Estimated by a model fitted to DFT

At the estimated HSE06 level, substitutional Sc on the Hf sublattice next to Ta replacing a Hf atom in HfO2 [Pca21] shows an energy released by the reaction Sc_Hf(-1) + Ta_Hf(+1) → Sc_Hf–Ta_Hf(0) of 0.26 eV.